## two-layer HfBr slab
ML-r2SCAN+rVV10 results
remark: this method failed a lab check
separation work: 0.29 J/m^2

## triclinic Ag16Ge7HfO24 (111) surface (P1)
ML-r²SCAN results
γ_surf: 0.7 J/m^2

## triclinic AgAuO·H2O (P1)
ML-r2SCAN+rVV10 results
K_0: 48 GPa

## trigonal NiSn2Ge3F12 (P3)
ML-r²SCAN results
ΔH_f: -2.2 eV per atom

## NaBa2TcN4 (Pmmn), (001) surface, from the bulk band edges
ML-HSE06 results
ionization potential (IP): 3.2 eV

## orthorhombic RaAg2GeSe4 (110) surface (I222)
ML-r2SCAN+rVV10 results
ionization potential (IP): 4.2 eV

## spinel ZnAl2Se4, neutral missing aluminum atom, Al-rich
ML-r²SCAN results
energy of formation: 5.3 eV

## amorphous Si82Ti18 oxide
an ML model of a learned potential results
density (d): 2.3 g cm⁻³

## orthorhombic CaSc4Sb5 (Immm)
ML-r²SCAN results
modulus of rigidity: 30 GPa

## monolayer HfS2 supported on Sc (0001)
ML-r2SCAN+rVV10 results
unrelaxed work of separation W_sep: 2.7 J/m^2

## tetragonal ordered In0.5Al0.5P (I-42d), aluminum-on-indium antisite, in the growth that favours it most
ML-r2SCAN with HSE06 band edges results
remark: further charges may be stable
ΔH_f (E_F = E_VBM + E_g/2): 0.1 eV

## CaSiAs2S6 (Cm), (001) surface
ML-r²SCAN results
γ_surf: 0.1 J/m^2

## Pd5Cu2Au (Pbam), (110) surface
ML-r²SCAN results
WF: 4.9 eV

## monoclinic Ag3ZrF7 (Cm), chlorine-on-fluorine substitution, in the growth that favours it most
ML-r2SCAN with HSE06 band edges results
remark: further charges may be stable
ΔH_f (E_F = E_VBM + E_g/2): 0.8 eV

## amorphous Na15Sb6Te79
ML-r2SCAN+rVV10 results
remark: a learned potential made the glass
mass per unit volume: 5.5 g cm⁻³

## hexagonal MgTe (10-10) surface (P6_3mc), from the bulk band edges
ML-r2SCAN+rVV10 results
ionization potential (IP): 6.3 eV

## orthorhombic NaLi3PtSSe3 (100) surface (P2_12_12_1)
ML-r2SCAN+rVV10 results
ionization potential (IP): 4.7 eV

## UMnWO7 (C2/c), (001) surface
ML-r2SCAN+U+rVV10 results
ionization potential (IP): 6.6 eV

## cubic CsCo(SO4)2 (F-43c)
ML-r2SCAN+U results
hole effective mass: 6 m_0

## BeCdTeSe (R3m), (11-20) surface, from the bulk band edges
ML-HSE06 results
ionization potential (IP): 5.4 eV

## orthorhombic NbVB3 (010) surface (Cmcm)
ML-r²SCAN results
γ_surf: 3.6 J/m^2

## rhombohedral CoCr3Se6 (R-3)
ML-HSE06 results
estimated energy band gap: 0.0 eV

## Au (111)/GaP (110)
ML-r2SCAN+rVV10 results
remark: this method failed a lab check
interface separation energy: 1.3 J/m^2

## orthorhombic W2Mo2NH2 (100) surface (Pbam)
ML-r²SCAN results
WF: 4.7 eV

## monoclinic BaTi5O11 (P2_1/c)
ML-r²SCAN results
isotope-pure κ_ph at T = 300 K, averaged over directions (BTE, r2SCAN): 2.2 W/(m K)

## hexagonal W2C3 (P6_3/mcm)
ML-r²SCAN results
K_0: 357 GPa

## orthorhombic Ca3MgSe4 (Cmmm), selenium diffusing interstitially, ion charge: 1, path: the easiest
ML-HSE06 on a learned potential's paths results
migration energy barrier: 0.2 eV

## SrAuGa (P-6m2)
ML-r²SCAN results
K_0: 53 GPa

## monoclinic LaMgMnSnO6 (Pc)
ML-r2SCAN+U and HSE06 results
total (electronic + ionic) dielectric constant: 19

## Ta0.58Ti0.25Hf0.17O2.29 glass
ML-r2SCAN with HSE06's shift results
remark: a learned potential made the glass; this method failed a lab check
estimated Tauc bandgap E_g: 4.4 eV

## tetragonal Na4Pt5H2 (P4/mnc)
ML-r2SCAN+rVV10 results
modulus of rigidity: 40 GPa

## tetragonal Zr2Pt9Si (P4/mmm)
ML-r²SCAN results
ΔH_f: -0.9 eV per atom